YMgRhO4 (space group C2/c, #15) by ML-DFT-HSE06 -> predicted energy gap 3.0 eV
ordered Ge1.5Sn0.5N(010) (space group Immm, #71) by an ML model of the study of adsorption in HSE06 (starting from r2SCAN's structures) -> hybrid-DFT (HSE06) adsorption energy for *H -0.2 eV
Li5Cd4Ga2VS12 (space group Pmm2, #25) by ML-DFT-r2SCAN -> predicted energy gap 1.0 eV
Ge5S58Sb26Se11 glass by ML-DFT-r2SCAN (remark: a learned potential made the glass) -> zero-frequency dielectric constant 15
Ca3Te3MoO15 (space group Cmc21, #36), neutral vacancy on the oxygen sublattice, O-rich by ML-DFT-r2SCAN -> energy of formation 1.6 eV
HfO2/crystalline SbN interface, with 7 O/nm² at the interface by ML-DFT-r2SCAN (remark: a learned potential made the glass; this method failed a lab check) -> EWF 4.9 eV
Na6Np3Cd3Ag2S13 (space group Pnma, #62) by ML-DFT-r2SCAN -> effective mass of holes 2.7 mₑ
SiO2/crystalline Nb3Ta interface by ML-DFT-r2SCAN (remark: a learned potential made the glass; this method failed a lab check) -> EWF 4.0 eV
Nd2Co3Ga9 (space group Cmcm, #63) by ML-DFT-r2SCAN -> B0 108 GPa
MgGa2PO6 (space group P1, #1) by ML-r2SCAN+U -> shear modulus μ 58 GPa
rhombohedral Ti8C5(0001) on a cubic Ti2C(100) substrate by ML-r2SCAN+rVV10 (remark: this method failed a lab check) -> ideal work of separation (W_sep) 4.5 J m⁻²
YHf2P3 (space group Immm), (001) surface by ML-DFT-r2SCAN -> E_surf 0.9 J m⁻²